formula; functional; remark; predicted optical gap E_opt from Tauc extrapolation [eV]
a-Te-S-Al (30 at.% S and 12 at.% Al, balance Te); ML-r2SCAN with HSE06's shift; "a learned potential made the glass; this method failed a lab check"; 0.6